ML-r2SCAN+rVV10 with HSE06 band edges gives Fe2P-type Pd2Si (11-21) on top of rhombohedral InGaZnO4 (11-20) (remark: this method failed a lab check) a Schottky barrier height for electrons of 0.23 eV.

ML-r2SCAN+rVV10 predicts that monolayer ZrS2 on PtTe has a rigid work of separation of 0.29 J/m².

ML-r2SCAN with HSE06's shift predicts that amorphous Ge21S52Si27 (remark: a learned potential made the glass; this method failed a lab check) has an estimated band gap energy by the Tauc method of 1.82 eV.

ML-r2SCAN+rVV10 gives SrCuAu2 (space group Pmmn) a formation energy from the elements of -0.47 eV atom⁻¹.

ML-r2SCAN+rVV10 predicts that the (11-1) surface of NbP2NCl12 (space group C2/c) has a surface energy σ of 0.13 J/m².

ML-r2SCAN and r2SCAN+rVV10 gives BeMgTe2 (space group P3m1) a total (electronic + ionic) dielectric constant of 8.4.

ML-r2SCAN gives V12RhPt3(0 1 0) (space group Pmmm) a surface energy σ of 2.87 J/m².

ML-HSE06 + spin-orbit coupling gives InAs0.3125P0.6875/GaAs0.625Sb0.375 on InP(001) (remark: this method failed a lab check) an Ec(second layer) - Ec(first layer) of 0.19 eV.